- CaPt2O4 (P-1): ML-DFT (r2SCAN) bulk modulus 136 GPa
- cubic SmCuGe3Pt4 (Fm-3m, No. 225): ML-DFT (r2SCAN) bulk modulus 154 GPa